# Estimates from a network trained on simulations

With ML-r2SCAN+U, we obtain for a neutral vacant O site (VO) in Y2ScCu2O7 (space group P-62m) (O-rich limit) a defect formation energy of 1.1 eV.
Calculations on a neutral Ga vacancy in MgPd3Ga2 (space group P-3m1) (Ga-rich) with ML-r²SCAN yield a defect formation energy of 1.0 eV.
Calculations on a neutral vacant La site (VLa) in La2PbSe (space group Fm-3m) (La-rich limit) with ML-r2SCAN+rVV10 yield a defect formation energy of 3.6 eV.
Calculations on a neutral vacant Se site (VSe) in Ba2SiTe2Se2 (space group Pm) (Se-rich limit) with ML-r²SCAN yield a defect formation energy of 2.6 eV.
With ML-r²SCAN, we obtain for a neutral vacant Mn site (VMn) in Ba4Mn4Si2Te9 (space group Pbam) (Mn-rich limit) a defect formation energy of 1.1 eV.
With ML-r²SCAN, we obtain for a neutral Si vacancy in Li2ZnSiSe4 (space group I-4) (Si-rich) a defect formation energy of 4.2 eV.
Calculations on a neutral vacant Cr site (VCr) in Cr11Se5 (space group I422) (Cr-rich limit) with ML-r²SCAN yield a defect formation energy of -0.3 eV.
Calculations on a neutral As vacancy in Pr5As4Te (space group Immm) (As-rich) with ML-r²SCAN yield a defect formation energy of 3.9 eV.